ML estimates for known or invented materials (not simulated directly)

Within ML-r2SCAN, Hf5Ge3 on AlN(10-10) is found to have an energy per unit interface area of 2.00 J m-2. Within ML-r2SCAN, SnP3 on a Ge(110) substrate is found to have an energy per unit interface area of 0.55 J m-2. YIr2 on a diamond(111) substrate was studied in ML-r2SCAN, where its energy per unit interface area equals 3.72 J m-2. Within ML-r2SCAN, VP4 on a 3C-SiC(001) substrate is found to have an energy per unit interface area of 1.73 J m-2. HfN on a Cd2SeTe(110) substrate was studied in ML-r2SCAN, where its energy per unit interface area equals 0.94 J m-2. Within ML-r2SCAN, ScIr2 on an InGaP2(110) substrate is found to have an energy per unit interface area of 0.12 J m-2. Within ML-r2SCAN, Ni2Si on AlGaN2(000-1) is found to have an energy per unit interface area of 2.22 J m-2. Nb4N5 on Si(001), with segregated B was studied in ML-r2SCAN, where its energy per unit interface area equals 1.47 J m-2. Within ML-r2SCAN, CoSi on a 4H-SiC(0001) substrate is found to have an energy per unit interface area of 2.16 J m-2. NbCrN on a Si(111) substrate was studied in ML-r2SCAN, where its energy per unit interface area equals 0.42 J m-2. TiCu on 4H-SiC(000-1) was studied in ML-r2SCAN, where its energy per unit interface area equals 1.07 J m-2. Zr5Pb3 on an InGaP2(001) substrate was studied in ML-r2SCAN, where its energy per unit interface area equals -0.80 J m-2. Within ML-r2SCAN, Pt5Ga3 on a Ga2AsSb(110) substrate is found to have an energy per unit interface area of 0.33 J m-2. Ta2C on BP(001) was studied in ML-r2SCAN, where its energy per unit interface area equals 1.66 J m-2. ZrNi2Si2 on BAs(110) was studied in ML-r2SCAN, where its energy per unit interface area equals 1.42 J m-2. Within ML-r2SCAN, RuB2 on GaP(110) is found to have an energy per unit interface area of 1.38 J m-2.